Estimated by a model fitted to DFT

Task: estimate the estimated HSE06 result for the La_Al substitutional defect next to substitutional Nb on the Al site in α-Al2O3.
Answer: binding energy with pair and constituents neutral 0.35 eV